Estimated by a model fitted to DFT

compound; theory; remark; work of separation [J/m²]
orthorhombic Pd3B(001) on a stannite-type Cu2CdGeTe4(110) substrate; surrogate r2SCAN+rVV10; this method failed a lab check: work of separation; 1.48